* potassium barium ruthenium oxide (KBa4Ru3O12) in P6_3mc, No. 186: ML-r2SCAN effective mass of electrons 9.5 mₑ
* Cu3Se2/Ga2AsSb(001) Schottky junction: ML-r2SCAN interfacial energy per unit area (γ_int) 0.20 J m⁻²